Machine-learning estimates, not calculations

## bulk 2H-tungsten(IV) sulfide, interstitial Ga (Ga_{i}) diffusion, singly positive
estimated DFT-r2SCAN results
migration barrier: 1.23 eV

## GaP (F-43m), Co migration by the interstitial mechanism, zinc-blende, charge +1
estimated DFT-HSE06 results
migration barrier: 0.75 eV

## wurtzite beryllium monoxide, migration of the W_{Be}–V_{Be} pair, doubly negative
ML-DFT-r2SCAN results
migration barrier: 2.5 eV

## diamond-cubic carbon, migration of the W_{C}–V_{C} pair, doubly negative
surrogate DFT-r2SCAN results
migration barrier: 7.72 eV

## zinc-blende ZnS, interstitial Al (Al_{i}) diffusion, singly positive
surrogate DFT-HSE06 results
migration barrier: 1.07 eV

## rhombohedral lithium metatantalate, interstitial Ge (Ge_{i}) diffusion, net charge 0
surrogate DFT-r2SCAN results
migration barrier: 0.81 eV

## GaN (P63mc), Nb migration by the interstitial mechanism, wurtzite, charge +3
estimated DFT-HSE06 results
migration barrier: 1.73 eV

## tetragonal zirconium(IV) oxide, interstitial C (C_{i}) diffusion, net charge +4
ML-predicted DFT-HSE06 results
migration barrier: 1.43 eV

## rutile tin(IV) oxide, interstitial Pd (Pd_{i}) diffusion, triply positive
ML-predicted DFT-HSE06 results
migration barrier: 0.88 eV

## zinc-blende aluminium arsenide, interstitial Sb (Sb_{i}) diffusion, singly negative
ML-estimated DFT-HSE06 results
migration barrier: 0.91 eV

## zinc-blende boron monoarsenide, migration of the C_{B}–V_{B} pair, doubly positive
ML-estimated DFT-r2SCAN results
migration barrier: 3.49 eV

## θ-aluminum(III) oxide, migration of the S_{O}–V_{O} pair, doubly negative
surrogate DFT-r2SCAN results
migration barrier: 4.54 eV

## HfSiO4 (I41/amd), Sc migration by the interstitial mechanism, zircon-type, charge +1
ML-estimated DFT-HSE06 results
migration barrier: 0.25 eV

## bcc wolfram, migration of the P_{W}–V_{W} pair
ML-DFT-r2SCAN results
migration barrier: 1.87 eV

## zinc-blende gallium monoarsenide, migration of the F_{As}–V_{As} pair, singly negative
ML-estimated DFT-r2SCAN results
migration barrier: 2.55 eV

## rhombohedral lanthanum aluminium oxide, interstitial Fe (Fe_{i}) diffusion, triply positive
ML-DFT-r2SCAN results
migration barrier: 1.9 eV

## α-quartz germanium(IV) oxide, interstitial W (W_{i}) diffusion, net charge +6
estimated DFT-HSE06 results
migration barrier: 1.65 eV

## wurtzite zinc monoxide, interstitial Bi (Bi_{i}) diffusion, net charge +5
ML-predicted DFT-r2SCAN results
migration barrier: 1.85 eV

## garnet Y3Al5O12, interstitial S (S_{i}) diffusion, net charge 0
surrogate DFT-r2SCAN results
migration barrier: 0.85 eV

## ZrSiO4 (I41/amd), Se migration by the vacancy mechanism, zircon-type, on O's site, paired with a vacancy of O, charge +2
ML-DFT-r2SCAN results
migration barrier: 2.78 eV

## polar orthorhombic hafnium(IV) oxide, interstitial Mn (Mn_{i}) diffusion, doubly positive
estimated DFT-r2SCAN results
migration barrier: 2.83 eV

## 3C-carborundum, interstitial Nb (Nb_{i}) diffusion, net charge 0
ML-predicted DFT-HSE06 results
migration barrier: 1.9 eV

## Sc2O3 (Ia-3), Sb migration by the interstitial mechanism, bixbyite, charge +1
ML-estimated DFT-r2SCAN results
migration barrier: 1.39 eV

## rock-salt magnesium monoxide, interstitial Cr (Cr_{i}) diffusion, doubly positive
ML-predicted DFT-r2SCAN results
migration barrier: 0.7 eV

## rock-salt tantalum carbide (Fm-3m, #225), vacancy-mediated manganese diffusion on the carbon sublattice
ML-estimated DFT-r2SCAN results
migration barrier: 4.24 eV

## MoS2 (P63/mmc), Ca migration by the interstitial mechanism, bulk 2H, charge +2
ML-DFT-r2SCAN results
migration barrier: 1.42 eV

## diamond-cubic elemental silicon, interstitial Cr (Cr_{i}) diffusion, singly negative
ML-estimated DFT-r2SCAN results
migration barrier: 0.76 eV

## bcc molybdenum, migration of the Se_{Mo}–V_{Mo} pair
ML-estimated DFT-r2SCAN results
migration barrier: 1.62 eV

## bixbyite diindium trioxide, interstitial H (H_{i}) diffusion, singly positive
estimated DFT-r2SCAN results
migration barrier: 0.98 eV

## zinc-blende gallium(III) antimonide, migration of the Ge_{Ga}–V_{Ga} pair, net charge 0
ML-predicted DFT-HSE06 results
migration barrier: 1.76 eV

## cuprite red copper oxide, interstitial Ti (Ti_{i}) diffusion, doubly positive
ML-predicted DFT-r2SCAN results
migration barrier: 0.67 eV

## wurtzite aluminium nitride, interstitial Se (Se_{i}) diffusion, net charge 0
ML-estimated DFT-HSE06 results
migration barrier: 1.35 eV